| Compound | Theory | Remark | Formation energy [eV per atom] |
|---|---|---|---|
| Sb₁₅Se₅₀Si₁₅Zr₂₀ glass | ML-r2SCAN+rVV10 | a learned potential made the glass | -0.65 |
| B₀.₅₉Si₀.₁₈K₀.₁₇Al₀.₀₆O₁.₄₂ glass | ML-r2SCAN+rVV10 | a learned potential made the glass | -2.65 |
| amorphous Ir40Si60 | ML-DFT (r2SCAN) | a learned potential made the glass | -0.47 |
| amorphous Hf49Ba44Ti7 oxide | ML-r2SCAN+rVV10 | a learned potential made the glass | -3.52 |
| non-crystalline B₅Co₁₄Fe₅₅Ge₂₆ | ML-DFT (r2SCAN) | a learned potential made the glass | 0.05 |
| Sn₀.₆₅Ga₀.₂₄In₀.₁₁O₁.₈₂ glass | ML-r2SCAN+rVV10 | a learned potential made the glass | -1.80 |
| Ga₀.₄₇In₀.₂₃Zn₀.₁₈Sn₀.₁₂O₁.₄₇ glass | ML-r2SCAN+rVV10 | a learned potential made the glass | -1.85 |
| Ga₃₆Nb₅Se₅₉ glass | ML-r2SCAN+rVV10 | a learned potential made the glass | -0.60 |
| amorphous Sb45Si55 | ML-r2SCAN+rVV10 | a learned potential made the glass | 0.22 |
| amorphous Ge74Ta17B9 | ML-DFT (r2SCAN) | a learned potential made the glass | 0.18 |
| Ti₀.₅₈Zr₀.₄₂O₂ glass | ML-r2SCAN+rVV10 | a learned potential made the glass | -3.46 |
| non-crystalline Ni₇₅P₆Sr₁₉ | ML-DFT (r2SCAN) | a learned potential made the glass | -0.06 |
| Hf₀.₃₉Al₀.₃₆Zr₀.₂₅O₁.₈₂ glass | ML-r2SCAN+rVV10 | a learned potential made the glass | -3.55 |
| non-crystalline B₁₄Co₆₉Zr₁₇ | ML-DFT (r2SCAN) | a learned potential made the glass | -0.07 |
| Si₀.₄₂Al₀.₃₅Ti₀.₂₃O₁.₈₂₅ glass | ML-r2SCAN+rVV10 | a learned potential made the glass | -3.09 |
| Co₈₈P₆Se₆ glass | ML-DFT (r2SCAN) | a learned potential made the glass | 0.02 |
| Si₀.₆₈Ca₀.₂₄Y₀.₀₈O₁.₇₂ glass | ML-r2SCAN+rVV10 | a learned potential made the glass | -3.16 |
| H₁₅Hf₁₈N₁₄Si₅₃ glass (mass density 2.523 g cm⁻³) | ML-r2SCAN+rVV10 | a learned potential made the glass | -0.34 |
| Ge₁₆Sb₃Se₈₁ glass | ML-r2SCAN+rVV10 | a learned potential made the glass | -0.07 |
| amorphous In31Sb11Sn10S48 | ML-r2SCAN+rVV10 | a learned potential made the glass | -0.42 |
| C₉H₂₅O₁₀Si₅₆ glass (mass density 1.943 g cm⁻³) | ML-r2SCAN+rVV10 | a learned potential made the glass | -0.25 |
| Ca₀.₄₈Si₀.₄₅B₀.₀₇O₁.₄₈₅ glass | ML-r2SCAN+rVV10 | a learned potential made the glass | -3.17 |
| In₀.₄₇Pb₀.₂₇Ba₀.₂₆O₁.₂₃₅ glass | ML-r2SCAN+rVV10 | a learned potential made the glass | -1.95 |
| Sb₂₀Se₅₆Te₂₄ glass | ML-r2SCAN+rVV10 | a learned potential made the glass | -0.04 |
| In₀.₆₂Zn₀.₁₈Sn₀.₁₁Ga₀.₀₉O₁.₄₆₅ glass | ML-r2SCAN+rVV10 | a learned potential made the glass | -1.76 |
| amorphous Si62Ni30Ca8 oxynitride with 22% N | ML-r2SCAN+rVV10 | a learned potential made the glass | -2.29 |
| Te₀.₅₂Ge₀.₄₈O₂ glass | ML-r2SCAN+rVV10 | a learned potential made the glass | -1.37 |
| amorphous La57Nb19Y19Zr5 oxide | ML-r2SCAN+rVV10 | a learned potential made the glass | -3.61 |
| Ta₀.₇₁In₀.₂Si₀.₀₉O₂.₂₅₅ glass | ML-r2SCAN+rVV10 | a learned potential made the glass | -2.84 |
| Al₄₈N₅₂ glass (mass density 2.300 g cm⁻³) | ML-r2SCAN+rVV10 | a learned potential made the glass | -1.38 |
| Si–C–H glass (11 at.% Si, 69 at.% C and 20 at.% H, mass density 1.929 g cm⁻³) | ML-r2SCAN+rVV10 | a learned potential made the glass | 0.36 |
| Zr₀.₇₄Ta₀.₁₄Lu₀.₀₇Al₀.₀₅O₂.₀₁ glass | ML-r2SCAN+rVV10 | a learned potential made the glass | -3.57 |